Learned estimates of DFT results

Mg₄VTeRh₄ [Cmmm] was studied in ML-DFT (r2SCAN), where its bulk modulus equals 111 GPa.

Within ML-DFT (r2SCAN), Bi2S2Se [R-3m] is found to have an electronic permittivity by r2SCAN of 13.

the MgPd(110)/BaMg₂Sb₂(0001) contact, coincidence cell 2 was studied in ML-r²SCAN+rVV10 with HSE06 band edges (remark: this method failed a lab check), where its electron barrier equals 0.4 eV.

Within ML-DFT (r2SCAN), a (0 1 0) slab of NaAuF₄ [P1̄] (from the bulk band edges) is found to have an ionization energy of 8.0 eV.

In₀.₁₂₅Al₀.₅₆₂₅Ga₀.₃₁₂₅As/AlAs, pseudomorphic on GaAs(110) was studied in ML-HSE06+SOC (remark: this method failed a lab check), where its hole barrier from the first layer into the second equals 0.3 eV.

LaH₃ [I4̄m2] was studied in ML-r²SCAN, over all directions, where its mean electron effective mass equals 0.7 m_e.

V₃Si on top of AlN(101̄0) was studied in ML-r²SCAN with HSE06 band edges (remark: this method failed a lab check), where its electron barrier equals 2.4 eV.

Within ML-DFT (r2SCAN), a (1 0 2) slab of TiTa₂Mo₃ [P4/mmm] is found to have a surface energy of 2.9 J/m2.